{"compound": "Hg2P3Os2BrCl26", "space_group": "Fmm2, #42", "system": "at 300 K", "method": "ML-r²SCAN+rVV10", "lattice thermal conductivity without isotope scattering [W/m-K]": 0.3}
{"compound": "Ca2GaSbN4", "space_group": "Pmn2_1, #31", "method": "ML-DFT-r2SCAN", "directionally averaged lattice thermal conductivity κl at room temperature for a monoisotopic composition (Peierls–Boltzmann equation, r2SCAN) [W/m-K]": 16}
{"compound": "LiInSe2", "space_group": "R-3m", "system": "at 300 K", "method": "ML-DFT-r2SCAN", "lattice thermal conductivity without isotope scattering [W/m-K]": 1.8}
{"compound": "Cu2CdGeTe4", "space_group": "Pc, #7", "system": "temperature: 300", "method": "ML-DFT-r2SCAN", "directionally averaged lattice thermal conductivity κl at room temperature for a monoisotopic composition (Peierls–Boltzmann equation, r2SCAN) [W/m-K]": 4}
{"compound": "MgMn2PO6", "space_group": "R3, #146", "system": "at 300 K", "method": "ML-r²SCAN+U", "lattice thermal conductivity without isotope scattering [W/m-K]": 7}
{"compound": "ZnWS4", "space_group": "P2/c, #13", "system": "at 300 K", "method": "ML-DFT-r2SCAN", "lattice thermal conductivity without isotope scattering [W/m-K]": 4}
{"compound": "KInSi3GeSe2O14", "space_group": "C2/m, #12", "system": "at 300 K", "method": "ML-DFT-r2SCAN", "lattice thermal conductivity without isotope scattering [W/m-K]": 2.6}
{"compound": "Rb3PbZn2F9", "space_group": "P-3m1, #164", "system": "at 300 K", "method": "ML-DFT-r2SCAN", "lattice thermal conductivity without isotope scattering [W/m-K]": 1.4}
{"compound": "TlMnVO4", "space_group": "Cmcm, #63", "system": "at 300 K", "method": "ML-r²SCAN+U", "lattice thermal conductivity without isotope scattering [W/m-K]": 1.8}
{"compound": "CsYTe2", "space_group": "P63/mmc", "method": "ML-DFT-r2SCAN", "directionally averaged lattice thermal conductivity κl at room temperature for a monoisotopic composition (Peierls–Boltzmann equation, r2SCAN) [W/m-K]": 2.2}
{"compound": "CdMn2S3", "space_group": "Cc, #9", "system": "temperature: 300", "method": "ML-r²SCAN+rVV10", "directionally averaged lattice thermal conductivity κl at room temperature for a monoisotopic composition (Peierls–Boltzmann equation, r2SCAN) [W/m-K]": 8}
{"compound": "Ba2Li4ZrSi3Te12", "space_group": "P4212", "method": "ML-DFT-r2SCAN", "directionally averaged lattice thermal conductivity κl at room temperature for a monoisotopic composition (Peierls–Boltzmann equation, r2SCAN) [W/m-K]": 0.5}
{"compound": "ordered CdIn0.6Ga0.4AgTe3", "space_group": "Cmc2_1, #36", "method": "ML-DFT-r2SCAN", "directionally averaged lattice thermal conductivity κl at room temperature for a monoisotopic composition (Peierls–Boltzmann equation, r2SCAN) [W/m-K]": 1.0}
{"compound": "BAsO3", "space_group": "R-3, #148", "method": "ML-r²SCAN+D4", "directionally averaged lattice thermal conductivity κl at room temperature for a monoisotopic composition (Peierls–Boltzmann equation, r2SCAN) [W/m-K]": 11}
{"compound": "B2In4O9", "space_group": "P-3c1, #165", "method": "ML-DFT-r2SCAN", "directionally averaged lattice thermal conductivity κl at room temperature for a monoisotopic composition (Peierls–Boltzmann equation, r2SCAN) [W/m-K]": 7}
{"compound": "Li2Ta2W3S6O6", "space_group": "Ibam, #72", "system": "at 300 K", "method": "ML-DFT-r2SCAN", "lattice thermal conductivity without isotope scattering [W/m-K]": 18}
{"compound": "ordered Zn0.5Hg0.5S", "space_group": "I-42d, #122", "system": "at 300 K", "method": "ML-DFT-r2SCAN", "lattice thermal conductivity without isotope scattering [W/m-K]": 1.2}
{"compound": "SrLaSi4N7", "space_group": "P6_3mc, #186", "system": "at 300 K", "method": "ML-DFT-r2SCAN", "lattice thermal conductivity without isotope scattering [W/m-K]": 5}
{"compound": "Ca3SiO4Br2", "space_group": "P-1, #2", "system": "at 300 K", "method": "ML-DFT-r2SCAN", "lattice thermal conductivity without isotope scattering [W/m-K]": 1.1}
{"compound": "SiAs2", "space_group": "Pnma, #62", "method": "ML-DFT-r2SCAN", "directionally averaged lattice thermal conductivity κl at room temperature for a monoisotopic composition (Peierls–Boltzmann equation, r2SCAN) [W/m-K]": 19}
{"compound": "LuZn3GaSi2Ge2O14", "space_group": "P-1", "method": "ML-r²SCAN+rVV10", "directionally averaged lattice thermal conductivity κl at room temperature for a monoisotopic composition (Peierls–Boltzmann equation, r2SCAN) [W/m-K]": 4}
{"compound": "Sr2HfZrO6", "space_group": "Fm-3m", "system": "at 300 K", "method": "ML-DFT-r2SCAN", "lattice thermal conductivity without isotope scattering [W/m-K]": 3}
{"compound": "Hg4Ga2S6FBr", "space_group": "P1, #1", "system": "temperature: 300", "method": "ML-r²SCAN+rVV10", "directionally averaged lattice thermal conductivity κl at room temperature for a monoisotopic composition (Peierls–Boltzmann equation, r2SCAN) [W/m-K]": 0.5}
{"compound": "La2OS2", "space_group": "P21/c", "system": "at 300 K", "method": "ML-DFT-r2SCAN", "lattice thermal conductivity without isotope scattering [W/m-K]": 3.1}
{"compound": "HgBe3Se4", "space_group": "P-43m, #215", "system": "temperature: 300", "method": "ML-r²SCAN+rVV10", "directionally averaged lattice thermal conductivity κl at room temperature for a monoisotopic composition (Peierls–Boltzmann equation, r2SCAN) [W/m-K]": 7}
{"compound": "MgGa2SiN4", "space_group": "I-42m, #121", "method": "ML-r²SCAN+rVV10", "directionally averaged lattice thermal conductivity κl at room temperature for a monoisotopic composition (Peierls–Boltzmann equation, r2SCAN) [W/m-K]": 96}
{"compound": "BaHgGePbF8", "space_group": "P1, #1", "system": "at 300 K", "method": "ML-DFT-r2SCAN", "lattice thermal conductivity without isotope scattering [W/m-K]": 0.6}
{"compound": "Ni2FeF6", "space_group": "P21/c", "system": "at 300 K", "method": "ML-r²SCAN+U", "lattice thermal conductivity without isotope scattering [W/m-K]": 7}
{"compound": "KSn2(SbO4)3", "space_group": "R-3, #148", "system": "temperature: 300", "method": "ML-DFT-r2SCAN", "directionally averaged lattice thermal conductivity κl at room temperature for a monoisotopic composition (Peierls–Boltzmann equation, r2SCAN) [W/m-K]": 5}
{"compound": "ordered BeGeSb1.5P0.5", "space_group": "C2, #5", "method": "ML-r²SCAN+rVV10", "directionally averaged lattice thermal conductivity κl at room temperature for a monoisotopic composition (Peierls–Boltzmann equation, r2SCAN) [W/m-K]": 34}
{"compound": "ordered Hf0.25Zr0.5Ti0.25S2", "space_group": "R-3m, #166", "method": "ML-DFT-r2SCAN", "directionally averaged lattice thermal conductivity κl at room temperature for a monoisotopic composition (Peierls–Boltzmann equation, r2SCAN) [W/m-K]": 5}
{"compound": "ordered Sr2Hf0.5Ti0.5O4", "space_group": "Pbam, #55", "system": "at 300 K", "method": "ML-DFT-r2SCAN", "lattice thermal conductivity without isotope scattering [W/m-K]": 3}